Predictions of a model fitted to DFT for real and hypothetical materials (not first-principles results).

ML-r2SCAN+rVV10 with HSE06 band edges run on P6/mmm YSi2(10-10) on P42/mnm ZnF2(100) (remark: this method failed a lab check) finished: Schottky barrier height for electrons = 1.24 eV
ML-r²SCAN run on tetragonal La5MgS8 (P4/mmm, No. 123) finished: unscreened plasma frequency = 1.99 eV